Machine-learning estimates for real and hypothetical materials

compound, symmetry, system, method, remark, result
AsNbO5, Pnma, (001)-oriented surface, ML-DFT (r2SCAN), -, VBM depth below vacuum 8.28 eV
Ba3CaGa4La2Mg4, Immm, -, ML-DFT (r2SCAN), -, bulk modulus B 30.2 GPa
CuS2 on a BAs(001) substrate, -, -, ML-DFT (r2SCAN), -, specific interfacial energy -0.01 J m⁻²
Zn0.375Mg0.625S0.5Te0.5/MgSe0.6875Te0.3125 on InP(001), -, -, ML-HSE06 + spin-orbit coupling, this method failed a lab check, VBO (Zn0.375Mg0.625S0.5Te0.5 relative to MgSe0.6875Te0.3125) 0.21 eV
LaLu0.25Al0.75O3/Ag0.5K0.5NbO3 heterojunction on KTa0.5Nb0.5O3(001), -, -, an ML model of a dielectric-dependent hybrid + spin-orbit coupling, this method failed a lab check, CBO (K0.5Ag0.5NbO3 relative to LaAl0.75Lu0.25O3) -3.17 eV
AgAsCu2O4, I4/mcm, "antisite Ag on the Cu sublattice (Ag(Cu)), under the most favorable growth conditions for the defect", ML-r2SCAN with HSE06 band edges, further charges may be stable, formation energy for EF in the middle of the band gap 0.13 eV
"VPd2 on a Si(001) substrate, with Se segregation", -, -, ML-r2SCAN with HSE06 band edges, this method failed a lab check, electron Schottky barrier 0.49 eV
Pm-3m Ni3Si(110) on Aem2 Bi2TeO5(100), -, -, ML-r2SCAN+rVV10 with HSE06 band edges, this method failed a lab check, electron Schottky barrier 0.98 eV
C10H6N2O2, P-1, -, ML-hybrid DFT (HSE06), -, predicted energy gap 3.08 eV
B7O, P-43m, (210)-oriented surface, ML-r2SCAN+rVV10, -, surface energy γ 2.91 J m⁻²
rhombohedral Bi2Te2Se(0001)/cubic RbAu(110) heterostructure, -, -, ML-r2SCAN+rVV10 with HSE06 band edges, -, VBO (Bi2Te2Se relative to RbAu) -1.29 eV
cubic Ar(110)/monoclinic MgV2O6(001) heterostructure, -, -, ML-r2SCAN+rVV10 with HSE06 band edges, -, VBO (Ar relative to MgV2O6) -3.13 eV
a-(SiO2)0.611(CaO)0.278(Al2O3)0.111, -, -, ML-r2SCAN with HSE06's shift, a learned potential made the glass; this method failed a lab check, predicted Tauc-plot optical bandgap 6.58 eV
ZrTe3 on a Si(111) substrate, -, -, ML-DFT (r2SCAN), -, specific interfacial energy 0.50 J m⁻²
intermetallic RbKPt, Pnma, "missing K atom (V(K)), under the most favorable growth conditions for the defect", ML-r2SCAN+rVV10 with HSE06 band edges, further charges may be stable, formation energy for EF in the middle of the band gap 0.78 eV
a-Ge15Te38Se47 (at.%), -, -, ML-r2SCAN+rVV10, a learned potential made the glass, formation energy -0.04 eV per atom
CsU2(PO4)3, P21/c, "P migration by the vacancy mechanism, charge: 2, path: the easiest", ML-r2SCAN on a learned potential's paths, -, activation barrier for hopping 2.45 eV
calcium gallium silicide CaGa2Si2, P-3m1, -, ML-DFT (r2SCAN), -, direction-averaged coefficient of linear thermal expansion (CLTE) at 300 K 12.3 ×10⁻⁶ K⁻¹
Li2O24RbSi8Ti4, P-1, (001)-oriented surface, ML-DFT (r2SCAN), -, electron work function 2.53 eV
Be5Ge2Mg5Si3, P6_3/mmc, -, ML-DFT (r2SCAN), -, predicted energy gap 0.00 eV
GeO15Pb5Sn3Ti, Cm, -, ML-DFT (r2SCAN), -, ε(0) 56.3
As2Ba3Mg2O5Sc2, I4/mmm, (101)-oriented surface, ML-DFT (r2SCAN), -, VBM depth below vacuum 2.84 eV
Rh(001)/Ta2O5(110) (B-type pentoxide type) interface, -, -, ML-r2SCAN+rVV10 with HSE06 band edges, -, electron Schottky barrier 2.04 eV
palladium germanide Pd2Ge, Pnma, "Pd and Ge on each other's sites, charge: 0", ML-DFT (r2SCAN), -, energy required to interchange two atoms on nearby lattice sites 2.27 eV